Surrogate-model predictions

According to ML-predicted r2SCAN+rVV10, hexagonal Zr (10-10) with a cubic MgAg (111) overlayer has a work of separation of 2.5 J/m².